ML-HSE06 predicts that Li_Sr in SnSr₂ (Pnma, no. 62) (remark: further charges may be stable) has a transition level above valence band (0/-1) of 0.00 eV.

ML-r²SCAN with HSE06 band edges predicts that V_Rb in Al₃RbCs₂F₁₂ (R-3m, no. 166) (remark: further charges may be stable) has a transition level above valence band (0/-1) of 2.50 eV.

ML-HSE06 gives Si_O in Ge₂ON₂ (Cmc2₁, no. 36) (remark: further charges may be stable) a transition level above valence band (0/-1) of 3.56 eV.

ML-HSE06 predicts that Be on B's site in BaGa(BO3)F2 (P63/m) (remark: further charges may be stable) has a transition level above valence band (0/-1) of 1.44 eV.

ML-HSE06 predicts that N_Se in In₃AsSe₆ (P-1, no. 2) (remark: further charges may be stable) has a transition level above valence band (0/-1) of 0.20 eV.

ML-r²SCAN with HSE06 band edges predicts that Co_Ta in TaHoO₄ (C2/c, no. 15) (remark: further charges may be stable; 4f levels left out) has a transition level above valence band (0/-1) of 1.37 eV.

ML-HSE06 predicts that N_Te in GaZnAgTe₃ (Cm, no. 8) (remark: further charges may be stable) has a transition level above valence band (0/-1) of 0.04 eV.

ML-r²SCAN with HSE06 band edges gives Be on B's site in KZn2(BO3)Cl2 (R32) (remark: further charges may be stable) a transition level above valence band (0/-1) of 1.95 eV.

ML-HSE06 predicts that C_O in LaOF (P2₁/c, no. 14) (remark: further charges may be stable) has a transition level above valence band (0/-1) of 3.31 eV.

ML-r²SCAN with HSE06 band edges predicts that Pb_As in Mg₃Te₂As₁₀Pb₅ (P-42m, no. 111) (remark: further charges may be stable) has a transition level above valence band (0/-1) of 0.15 eV.

ML-r²SCAN with HSE06 band edges gives N_O in tilasite (CaMgAsO₄F) (remark: further charges may be stable) a transition level above valence band (0/-1) of 2.95 eV.

ML-r²SCAN with HSE06 band edges predicts that S_Hg in BeHg₃S₄ (I-42m, no. 121) (remark: further charges may be stable) has a transition level above valence band (0/-1) of 1.25 eV.

ML-HSE06 gives N on O's site in Y2Ge2O7 (P21/m) (remark: further charges may be stable) a transition level above valence band (0/-1) of 2.46 eV.

ML-r²SCAN with HSE06 band edges gives N_O in VAcO₄ (I4₁/amd, no. 141) (remark: further charges may be stable) a transition level above valence band (0/-1) of 2.32 eV.

ML-r²SCAN with HSE06 band edges predicts that Ge vacancy in Sr2GeO3Br2 (P4/nmm) (remark: further charges may be stable) has a transition level above valence band (0/-1) of 2.25 eV.

ML-DD-RSH-CAM gives N_S in Ga₃LaCaS₇ (P2₁, no. 4) (remark: further charges may be stable) a transition level above valence band (0/-1) of 0.80 eV.

ML-HSE06 predicts that vanadium replacing Ga in Al₄GaSc₅ZnO₁₆ (C2/m, no. 12) (remark: further charges may be stable) has a transition level above valence band (0/-1) of 4.29 eV.

ML-HSE06 predicts that Br_S in ordered CuAlTe₁.₅S₀.₅ (C2, no. 5) (remark: further charges may be stable) has a transition level above valence band (0/-1) of 1.72 eV.

ML-r²SCAN with HSE06 band edges predicts that Li vacancy in LiCuHgSiS4 (I-4) (remark: further charges may be stable) has a transition level above valence band (0/-1) of 0.20 eV.

ML-r²SCAN with HSE06 band edges gives N_O in CdK₂O₂ (Pbcn, no. 60) (remark: further charges may be stable) a transition level above valence band (0/-1) of 2.38 eV.

ML-DD-RSH-CAM gives Prᵢ in PrOCl (P4/nmm, no. 129) (remark: further charges may be stable; 4f levels left out) a transition level above valence band (0/-1) of 6.11 eV.

ML-HSE06 predicts that V_Se in YAsSe₃ (P2₁/m, no. 11) (remark: further charges may be stable) has a transition level above valence band (0/-1) of 1.07 eV.

ML-HSE06 predicts that C_N in Al₃ZrCa₁₂N₁₂ (P2₁/c, no. 14) (remark: further charges may be stable) has a transition level above valence band (0/-1) of 0.55 eV.

ML-HSE06 predicts that N_O in CdAg₂O₄ (I4₁/a, no. 88) (remark: further charges may be stable) has a transition level above valence band (0/-1) of 2.08 eV.